Surrogate-model predictions

| Formula | Functional | Remark | Ideal work of separation (W_sep) [J/m2] |
|---|---|---|---|
| cubic ZnS(110) covered by L21 Co2FeAl(111) | estimated r²SCAN+rVV10 | this method failed a lab check: work of separation | 1.79 |
| Cmc21 Ge2ON2(110) on C2/c Nb2O5(100) | estimated r²SCAN+rVV10 | - | 1.84 |
| columbite MgNb2O6(100) covered by orthorhombic LaInO3(110) | estimated r²SCAN+rVV10 | - | 1.77 |
| α2-Ti3Al(0001) covered by tetragonal FeNi(101) | estimated r²SCAN+rVV10 | - | 4.36 |